Estimates, from a fitted model

# ML-estimated band gap [eV]; ML-estimated Debye temperature [K]; ML-estimated Young's modulus [GPa]
NaInS1.52Se0.48 (R-3m) = 2.8, 281, 69
PrAg3P2O8 = 3.5, 305, 71
CaGd2O4 = 5.3, 389, 150
Cd8Al2TeO14 = 2.7, 365, 130
NaLa0.03Ce0.97S3 = 2.1, 258, 50
Ge0.19TePb0.81 = 0.29, 170, 57
Ba3Dy2(VS4)4 = 1.6, 238, 46
GaCo3Ru2O9 (P6_3/mmc) = 0.9, 464, 170
BrIn5Te5 = 1.0, 156, 35
As0.1V1.9MoO8 = 2.0, 430, 100
MnSbS5O15 = 3.4, 285, 36
Rb2SnBr4F2 = 3.1, 138, 18
Mg2Sc4Sn5S18 = 1.7, 303, 70
B0.64Sb0.36Cl0.49O0.49F2.62 (R-3c) = 4.3, 202, 19
Sc2Ti3V6ZnO25 = 2.5, 477, 120
Mn0.5Fe1.5V2O7 = 1.2, 476, 120